Estimates from a network trained on simulations for possibly hypothetical materials (not first-principles results).

Calculations on hexagonal ZrCuTm in P-62m with ML-r²SCAN yield a room-temperature resistivity of 105 micro-ohm cm.
With ML-r²SCAN, we obtain for orthorhombic AlRuTm in Pnma a room-temperature resistivity of 42.7 micro-ohm cm.
Calculations on rhombohedral NbTi3N4 in R3m with ML-r²SCAN yield a room-temperature resistivity of 35.1 micro-ohm cm.
Calculations on orthorhombic Rh2Ba5 in Pnnm with ML-GGA-PBEsol yield a room-temperature resistivity of 105 micro-ohm cm.
With ML-r²SCAN, we obtain for tetragonal CoV9N7 in P4/nmm a room-temperature resistivity of 48 micro-ohm cm.
Calculations on rhombohedral Th2AsI2 in R-3m with ML-r²SCAN yield a room-temperature resistivity of 89 micro-ohm cm.
With ML-r²SCAN, we obtain for cubic Ga4Ir4Y3 in I-43m a room-temperature resistivity of 151 micro-ohm cm.
With ML-PBEsol + spin-orbit coupling, we obtain for rhombohedral Fe8Hf3Si in R3m a room-temperature resistivity of 63 micro-ohm cm.
Calculations on tetragonal Au2Sc2K in P42/mnm with ML-r²SCAN yield a room-temperature resistivity of 92 micro-ohm cm.
With ML-r²SCAN, we obtain for monoclinic Re4Nb5Be6Zr3Ca2 in Cc a room-temperature resistivity of 99 micro-ohm cm.
With ML-GGA-PBEsol, we obtain for orthorhombic CoFe6ZrCa in Cmm2 a room-temperature resistivity of 35.5 micro-ohm cm.
Calculations on tetragonal Nb8Ta2Y7C16 in P4/mmm with ML-r²SCAN yield a room-temperature resistivity of 83 micro-ohm cm.
Calculations on Cs2Sb3Te6 in C2/m with ML-r²SCAN yield a room-temperature resistivity of 142 micro-ohm cm.
Calculations on monoclinic InNi2U4Ge4 in C2/m with ML-r²SCAN yield a room-temperature resistivity of 162 micro-ohm cm.
With ML-r²SCAN, we obtain for cubic RhRuSb in F-43m a room-temperature resistivity of 14.4 micro-ohm cm.
Calculations on tetragonal YSi2IrPt in P4/mmm with ML-r²SCAN yield a room-temperature resistivity of 29.0 micro-ohm cm.